Machine-learning estimates for possibly hypothetical materials (not calculations):

ML-r2SCAN run on Ti₃Zn₂Te₄ [#12] finished: width of the hyperbolic region = 0.000 eV
ML-r²SCAN+U+rVV10 run on Cs₃Co₂Br₈ [#127] finished: width of the hyperbolic region = 0.109 eV
ML-r²SCAN+rVV10 run on BaSrCuAl [#160] finished: width of the hyperbolic region = 0.000 eV
ML-r2SCAN run on Cr5Ir6Si [Immm] finished: width of the hyperbolic region = 0.000 eV
ML-r2SCAN run on Al₁₉Zn₆Si₅Ni₃Pt₃ [#71] finished: width of the hyperbolic region = 0.000 eV
ML-r2SCAN run on Ca₂LaPt₂Si₂ [#166] finished: width of the hyperbolic region = 0.001 eV
ML-r2SCAN run on SrTa₃Al₂ [#63] finished: width of the hyperbolic region = 0.000 eV
ML-r2SCAN run on Ag₃Au₂Zn₃ [#62] finished: width of the hyperbolic region = 0.000 eV
ML-r2SCAN run on SrPt₄C₂ [#65] finished: width of the hyperbolic region = 0.000 eV
ML-r2SCAN run on Rh₃Pt₃B₂ [#47] finished: width of the hyperbolic region = 0.000 eV
ML-r2SCAN run on NiVIr [R-3m] finished: width of the hyperbolic region = 0.000 eV
ML-r2SCAN run on Ta₁₀Ti₆NbAl₅ [#65] finished: width of the hyperbolic region = 0.000 eV
ML-r2SCAN run on BaCa2Zn3Cr3 [P4/nmm] finished: width of the hyperbolic region = 0.000 eV
ML-r2SCAN run on ZnFePt₃RhAu₃ [#143] finished: width of the hyperbolic region = 0.000 eV
ML-r²SCAN+rVV10 run on SrCa₂SnC [#123] finished: width of the hyperbolic region = 0.045 eV
ML-r2SCAN run on Sr2Pd2Sn [C2/c] finished: width of the hyperbolic region = 0.000 eV
ML-r2SCAN run on Sc₃Zn₆Ni₃Pt₂₈ [#12] finished: width of the hyperbolic region = 0.000 eV
ML-r2SCAN run on Pt₂GaAl₃ [#26] finished: width of the hyperbolic region = 0.000 eV
ML-r2SCAN run on CaFe₂B₂ [#132] finished: width of the hyperbolic region = 0.000 eV
ML-r2SCAN run on ScZnCO [#1] finished: width of the hyperbolic region = 0.412 eV
ML-r²SCAN+rVV10 run on Ba₄Hf₂AgZn [#187] finished: width of the hyperbolic region = 0.000 eV
ML-r2SCAN run on Ba₃Zn₉Ga₂ [#71] finished: width of the hyperbolic region = 0.000 eV
ML-r²SCAN+rVV10 run on AuSn₂N₄ [#9] finished: width of the hyperbolic region = 0.095 eV
ML-r2SCAN run on Y2MnZnC [P4/mmm] finished: width of the hyperbolic region = 0.000 eV